crystal & space group & functional & free-carrier plasma frequency [eV] \\
\hline
orthorhombic Hf$_{3}$ThMg$_{4}$Cu$_{6}$ & Imm2, orthorhombic & ML-r2SCAN & 3.1 \\